Machine-learning estimates for possibly hypothetical materials:

compound	space group	system	functional	remark	result
NaSr2Nb4O12	P4/mmm	-	ML-r2SCAN, from the Fermi surface	-	mean plasma frequency 3.0 eV
a-Hf0.41Al0.37Ca0.22O0.989N0.404	-	-	ML-r2SCAN with HSE06's shift	a learned potential made the glass; this method failed a lab check	estimated Tauc gap 4.0 eV
amorphous 34Nb2O5-61.1HfO2-4.9La2O3 (mol%)	-	-	ML-r2SCAN+rVV10	a learned potential made the glass	Young's modulus 99 GPa
RbPb2LaCl8	P2/m	-	ML-r2SCAN+rVV10	-	hole mass 1.8 m_e
Zn4Co15CuB12	Pm	-	ML-r2SCAN meta-GGA	-	resistivity at 300 K 30 μΩ cm
bcc Nb	-	dilute solid solution of magnesium	ML-r2SCAN meta-GGA	-	heat of solution from its element 0.7 eV
R3m GeTe(11-20) on Fm-3m NaCl(110)	-	-	ML-r2SCAN+rVV10	this method failed a lab check	work of separation 0.3 J/m²
ZnSnTeSe	R3m	-	ML-r2SCAN+rVV10	-	hole mass 0.3 m_e
Zr6Ni16Ga7	Fm-3m	(100)-oriented surface	ML-r2SCAN meta-GGA	-	surface energy 2.1 J/m²
As(0001)/ML BiOBr	-	-	ML-r2SCAN+rVV10	-	unrelaxed work of separation 0.2 J/m²
interface of Sr0.5Ca0.5Zr0.5Ti0.5O3 with KNbO3, pseudomorphic on SrTiO3(001)	-	-	an ML model of a dielectric-dependent hybrid + SOC	this method failed a lab check	hole barrier from the first layer into the second -0.2 eV
Rh(110)/ML α-In2Se3 (tetrahedral In down)	-	-	ML-r2SCAN+rVV10	-	unrelaxed work of separation 2.8 J/m²
amorphous Pb48Nb38Zr11Bi3 oxide	-	-	ML-r2SCAN+rVV10	a learned potential made the glass	Young's modulus 45 GPa
Td-MoTe2/ML InSe	-	-	ML-r2SCAN+rVV10	-	unrelaxed work of separation 0.2 J/m²
amorphous As66Mg27Ta7 oxide	-	-	an ML model of a learned potential	-	density 3.9 g/cm³
BaCaZr2O6	P4/mmm	Dy on Ca's site	ML-r2SCAN with HSE06 band edges	further charges may be stable; 4f levels left out	transition level above valence band (+1/0) 4.8 eV
SrLi2(SO4)4	C2/m	-	ML-r2SCAN and HSE06	-	static permittivity 6.2
ZnAlCrSe4	Imma	Zn migration by the interstitial mechanism, charge: 1, path: the easiest	ML-HSE06 on a learned potential's paths	-	migration barrier 0.4 eV
Co4NiIr5	P2/c	-	ML-r2SCAN meta-GGA	-	estimated band gap 0.0 eV
TaRu3	P63/mmc	-	ML-r2SCAN meta-GGA	-	plasma frequency 5.0 eV
HfSrTe3 on GaN	-	-	ML-r2SCAN with hybrid band edges	a learned potential made the glass; this method failed a lab check	electron barrier 1.1 eV
amorphous 78SrO-18.3Al2O3-3.7P2O5 (mol%)	-	-	ML-r2SCAN+rVV10	a learned potential made the glass	formation energy -3.2 eV/atom
solid solution of gold in aluminum at a temperature of 650 K	-	-	ML-r2SCAN meta-GGA	-	free energy of segregation to grain boundaries -0.4 eV
SrNiF5	C2/c	-	ML-r2SCAN+U	-	estimated band gap 1.7 eV